Estimated by a model fitted to DFT

{"compound": "Ru(0001) deposited on cuprite-type Cu2O(111)", "method": "ML-r2SCAN+rVV10", "remark": "this method failed a lab check: a work of adhesion's change between two substrates", "work of separation W_sep [J/m²]": 2.41}
{"compound": "P6/mmm LaCu2(0001) on Im-3m Li(111)", "method": "ML-r2SCAN+rVV10", "work of separation W_sep [J/m²]": 1.99}
{"compound": "P6/mmm HfB2(11-20) on Fd-3m YPt2(100)", "method": "ML-r2SCAN+rVV10", "work of separation W_sep [J/m²]": 3.98}
{"compound": "orthorhombic LaRh(010) with a cubic Cu3Au(100) overlayer", "method": "ML-r2SCAN+rVV10", "work of separation W_sep [J/m²]": 2.4}
{"compound": "trigonal AgScSe2(10-10) with a fcc Cu(111) overlayer", "method": "ML-r2SCAN+rVV10", "remark": "this method failed a lab check: work of separation", "work of separation W_sep [J/m²]": 1.58}
{"compound": "hexagonal Re(10-10) with a tetragonal MoSi2(101) overlayer", "method": "ML-r2SCAN+rVV10", "work of separation W_sep [J/m²]": 4.48}
{"compound": "MAX-phase Zr2InN(0001) with a face-centered cubic Ni(111) overlayer", "method": "ML-r2SCAN+rVV10", "work of separation W_sep [J/m²]": 5}
{"compound": "orthorhombic La3TaO7(001) with a ZrSi2-type HfGe2(010) overlayer", "method": "ML-r2SCAN+rVV10", "remark": "this method failed a lab check: work of separation", "work of separation W_sep [J/m²]": 2.06}
{"compound": "hexagonal LaCu2(0001) with a hexagonal YB2(10-10) overlayer", "method": "ML-r2SCAN+rVV10", "work of separation W_sep [J/m²]": 4.07}
{"compound": "cubic GeTe(111) with a scheelite-type CaZnF4(112) overlayer", "method": "ML-r2SCAN+rVV10", "work of separation W_sep [J/m²]": 0.4}
{"compound": "cubic PbS(100) with a tetragonal W5Si3(100) overlayer", "method": "ML-r2SCAN+rVV10", "remark": "this method failed a lab check: work of separation", "work of separation W_sep [J/m²]": 1.48}
{"compound": "cubic Mo3Si(100) with an orthorhombic Mo2C(111) overlayer", "method": "ML-r2SCAN+rVV10", "work of separation W_sep [J/m²]": 4.67}
{"compound": "Pnma NiGe(101) on Pnma HfSi(001)", "method": "ML-r2SCAN+rVV10", "work of separation W_sep [J/m²]": 3.1}
{"compound": "Al(001) on B-ended ScB2(0001) (aluminium diboride structure)", "method": "ML-r2SCAN+rVV10", "remark": "this method has passed no lab check, and failed one on pairs that react", "work of separation W_sep [J/m²]": 3.94}
{"compound": "cubic RbCaF3(100) with an orthorhombic PtGe2(110) overlayer", "method": "ML-r2SCAN+rVV10", "remark": "this method failed a lab check: work of separation", "work of separation W_sep [J/m²]": 0.44}
{"compound": "cubic MgPd(111) with a cubic Cu3Au(111) overlayer", "method": "ML-r2SCAN+rVV10", "work of separation W_sep [J/m²]": 2.68}
{"compound": "R-3m Bi(01-12) on P4/mbm Hf3Si2(110)", "method": "ML-r2SCAN+rVV10", "work of separation W_sep [J/m²]": 2.7}
{"compound": "Ce(111) deposited on berlinite-type AlPO4(10−12)", "method": "ML-r2SCAN+rVV10", "remark": "this method failed a lab check: a work of adhesion's change between two substrates", "work of separation W_sep [J/m²]": 1.68}
{"compound": "fluorite-type NiSi2(111) with an orthorhombic AuSn4(001) overlayer", "method": "ML-r2SCAN+rVV10", "work of separation W_sep [J/m²]": 1.37}
{"compound": "hcp Er(0001) with a cubic ErSb(100) overlayer", "method": "ML-r2SCAN+rVV10", "work of separation W_sep [J/m²]": 2.15}
{"compound": "Ag(001) on TiSi-ended Ti5Si3(0001) (Mn5Si3 structure)", "method": "ML-r2SCAN+rVV10", "remark": "this method has passed no lab check, and failed one on pairs that react", "work of separation W_sep [J/m²]": 2.23}
{"compound": "hexagonal PtSb(10-11) with a cubic Co2MnSi(110) overlayer", "method": "ML-r2SCAN+rVV10", "work of separation W_sep [J/m²]": 2.74}
{"compound": "fcc Pt(111) with a tetragonal Y2BiO2(001) overlayer", "method": "ML-r2SCAN+rVV10", "work of separation W_sep [J/m²]": 3.89}
{"compound": "hexagonal Tc(10-11) with a L21 Co2MnSn(111) overlayer", "method": "ML-r2SCAN+rVV10", "work of separation W_sep [J/m²]": 4.99}